Surrogate-model predictions

orthorhombic hafnium oxide (space group #29), N interstitial migration, polar orthorhombic, charge state -3; estimated HSE06 hybrid DFT; migration barrier 1.3 eV
monoclinic zirconia, complex formed by an In substitutional on Zr and a F substitutional on O; estimated HSE06 hybrid DFT; binding energy Eb (neutral defects, positive if bound) 4.96 eV
4H-SiC (space group P63mc), Sn on Si's site next to interstitial H; surrogate HSE06 hybrid DFT; binding energy Eb (EF at the CBM, positive if bound) 0.14 eV
monoclinic alumina (space group #12), F interstitial migration, θ-phase, charge state +1; ML-estimated HSE06 hybrid DFT; migration barrier 1.88 eV
wurtzite AlN (space group P63mc), Cd on Al's site next to interstitial O; ML-estimated HSE06 hybrid DFT; binding energy Eb (Cd_Al⁻ + Oᵢ⁰ -> (Cd_Al-Oᵢ)⁻, positive if bound) 0.14 eV
monoclinic ordered Hf₀.₅Zr₀.₅O₂ (space group #7), complex formed by a Sb substitutional on Hf and a S substitutional on O, modeled as an ordered alloy; surrogate HSE06 hybrid DFT; binding energy Eb (S_O⁶⁺ + Sb_Hf⁺ -> (S_O-Sb_Hf)⁷⁺, positive if bound) -0.85 eV
beta-gallium oxide, complex formed by a Ti substitutional on Ga and a Ba substitutional on Ga; ML-HSE06 hybrid DFT; binding energy Eb (EF at the CBM, positive if bound) 0.06 eV
gallium nitride, complex formed by a Sc substitutional on Ga and a Na substitutional on Ga; estimated HSE06 hybrid DFT (remark: shallow levels aren't counted); transition level ε(-/2-) measured from the VBM 1.12 eV
A-lanthanum oxide, complex formed by a Ti substitutional on La and a Ge substitutional on La; ML-estimated HSE06 hybrid DFT; binding energy Eb (Ge_La³⁻ + Ti_La⁰ -> (Ge_La-Ti_La)³⁻, positive if bound) 0.44 eV